These calculated values have been blurred a little, so none is exact.

Here the (0/1-) CTL above the VBM for Mg on C's site in C (Fd-3m) is given by approximate r2SCAN as about 1.5 eV.
Approximate HSE06 predicts the (0/2-) CTL above the VBM for a complex of a P antisite on the In site and a P antisite on the In site in ZB InP to be about 0.9 eV.
Evaluating the (1+/1-) CTL above the VBM for Cl on Se's site next to a vacancy of Se in zinc-blende ZnSe (F-43m) (remark: the host may rearrange around Cl_Se–v_Se(+1); the host may rearrange around Cl_Se–v_Se(-1)) with approximate r2SCAN gives about 1.46 eV.
Question: For a W atom occupying an In lattice site in InGaZnO4 (P2/m, monoclinic, atomically ordered alloy) (remark: W_In(+3) may not be converged), what is the (3+/2+) CTL above the VBM in approximate HSE06? Answer: about 2.0 eV.
Going by approximate r2SCAN, the (0/1-) CTL above the VBM for a complex of a substitutional C dopant and a vacancy in diamond-cubic Ge should be about 0.38 eV.
With approximate HSE06, the (0/1-) CTL above the VBM for a complex of a vacant Al site and a vacant N site in wurtzite AlN (P63mc, hexagonal) is about 2.22 eV.
At the approximate PBE0 level, the (6+/4+) CTL above the VBM for a complex of a S atom occupying an O lattice site and a vacant O site in β-Ga2O3 (C2/m, monoclinic) (remark: S_O–v_O(+6) may not be converged; the host may rearrange around S_O–v_O(+6)) is about 0.98 eV.
